Surrogate-model predictions

Ca (111)–CoSi2 (111) interface by ML-predicted r2SCAN+rVV10 (remark: this method has passed no lab check, and failed one on pairs that react) => work of interfacial separation per unit area 2.9 J/m2
HfSi (001)/In (101) by ML-predicted r2SCAN+rVV10 => interface separation energy 1.7 J/m2
Pt2Si (112)/NdMg2 (111) by ML-predicted r2SCAN+rVV10 => interface separation energy 3.3 J/m2
Cr3C (011)/Ti2AlN (0001) by ML-predicted r2SCAN+rVV10 => interface separation energy 5.5 J/m2
hexagonal NbN (10-11)/SnO2 (101) by ML-predicted r2SCAN+rVV10 (remark: this method failed a lab check: work of separation) => interface separation energy 4.1 J/m2
V3Si (110)/Sc3InN (100) by ML-predicted r2SCAN+rVV10 => interface separation energy 3.5 J/m2
K2SiF6 (110)/MgAl2O4 (110) by ML-predicted r2SCAN+rVV10 => interface separation energy 0.7 J/m2
P6/mmm HfB2(0001) on P63mc ZnO(0001)A by ML-predicted r2SCAN+rVV10 (remark: this method failed a lab check: work of separation) => interface separation energy 4.3 J/m2
LaMg2 (111)/CoB (001) by ML-predicted r2SCAN+rVV10 => interface separation energy 3.8 J/m2
TaSb2 (10-1)/HoMg (100) by ML-predicted r2SCAN+rVV10 => interface separation energy 2.5 J/m2
Bi(0001) on AlF3(11−20) (rhombohedral trifluoride structure) by ML-predicted r2SCAN+rVV10 (remark: this method failed a lab check: a work of adhesion's change between two substrates) => work of interfacial separation per unit area 0.2 J/m2
LaMg3 (100)/Bi2GeTe4 (0001) by ML-predicted r2SCAN+rVV10 (remark: this method failed a lab check: work of separation) => interface separation energy 1.8 J/m2